Every entry in this file is a machine-learned estimate of what the listed functional would return, not a calculated or measured result. Some random noise has been added.

Next is a vacancy with one C on neighbouring lattice sites in α-germanium with Al at an interstitial site attached, where ML-estimated HSE puts the trapping energy (energy released when the neutral cluster binds one more neutral interstitial) at 6.16 eV.
What does ML-estimated HSE give for the association energy (positive if bound) for neutral pair from neutral constituents of the (Cr_Ge + Ruᵢ) complex in diamond-cubic germanium (Fd3̄m)? 2.1 eV.
Evaluating the overall cluster binding energy (all species neutral, positive when more stable than the fully separated parts) for a complex of one vacancy and two B and two In on adjoining lattice sites in Ge with ML-estimated HSE gives 1.8 eV.
Method: ML-estimated r2SCAN+rVV10; property: work of separation after relaxation; structure: a film of Cu (111) on TiSi-terminated Ti5Si3 (10-11) with Zr at 1/3 monolayer coverage at the interface (remark: this method has passed no lab check, and failed one on pairs that react); value: about 3.4 J/m².
Evaluating the Eb (neutral pair from neutral constituents, positive = bound) for the Bi_C–Li_i complex in 4H-silicon carbide with ML-estimated HSE gives about 0.1 eV.
ML-estimated HSE puts the binding energy (positive if they attract) (between neutral defects) for the chromium–phosphorus complex (Cr_Hf–P_O) in ferroelectric orthorhombic HfO₂ at 2.7 eV.
Note that the ML-estimated HSE attachment energy (one extra neutral interstitial joining a neutral cluster, positive if bound) for a vacancy whose nearest neighbours include one C in diamond cubic Si after capturing an extra Na atom between lattice sites is 3.1 eV.
ML-estimated r²SCAN puts the dopant segregation energy (positive if the dopant prefers the semiconductor interior to every interface site) for amorphous Si0.9Ge0.1O2 on Si (100) with the Fe interstitial at the interface (remark: an idealized interface; a learned potential made the glass) at -0.45 eV.
Within the ML-estimated HSE approximation, the E_b for neutral pair from neutral constituents (positive if bound) for a complex of a F dopant on an As site and Pd at an interstitial site (F(As)–Pd(i)) in CuAu-type InGaAs2 (chemically ordered alloy) takes the value 1.7 eV.
[ML-estimated r2SCAN+rVV10] The relaxed work of separation (impurity left on the energetically preferred surface) for In (101)/baddeleyite-type ZrO2 (001) with F at 1/3 monolayer coverage between film and substrate (remark: this method failed a lab check: a work of adhesion's change between two substrates) is 1.37 J/m².
